Machine-learning estimates, not calculations

Within surrogate HSE, the As–vacancy complex (As_O–V_Al) in α-Al2O3 is found to have a pairing energy (positive means attraction) for As_O²⁺ + V_Al⁰ → (As_O-V_Al)²⁺ of 7.38 eV. As on Hf's site next to Nb on Hf's site in monoclinic HfO2 in P21/c was studied in estimated HSE, where its pairing energy (positive means attraction) for As_Hf²⁻ + Nb_Hf⁻ → (As_Hf-Nb_Hf)³⁻ equals 0.1 eV. Within ML-predicted HSE, the Al–Y complex (Al_Ga–Y_Ga) in α-GaN is found to have a pairing energy (positive means attraction) for neutral defects of 0.03 eV. The Ni–Zn complex (Ni_Ge–Zn_Ge) in Ge-I was studied in ML-HSE, where its pairing energy (positive means attraction) for Fermi energy at the conduction band edge equals -0.54 eV. The F–Sc complex (F_C–Sc_C) in 4H-SiC was studied in ML-estimated HSE, where its pairing energy (positive means attraction) for neutral defects equals 3.26 eV.